a Ge0.96875Sn0.03125/aluminum arsenide heterostructure, pseudomorphic on GaAs(001) was studied in ML-HSE06+SOC (remark: this method failed a lab check), where its conduction band discontinuity ΔEc (positive if higher in AlAs) equals 0.01 eV.

MgS/ZnS0.375Se0.625 on InP(001) was studied in ML-HSE06+SOC (remark: this method failed a lab check), where its conduction band discontinuity ΔEc (positive if higher in ZnS0.375Se0.625) equals -0.71 eV.